crystal, functional, remark, electron barrier from the first layer into the second [eV]
β-AlGaO3/β-Al0.5In0.25Ga1.25O3 heterostructure on a (−201) β-Al1.5In0.5O3 substrate, an ML model of a dielectric-dependent hybrid + spin-orbit coupling, this method failed a lab check, -0.5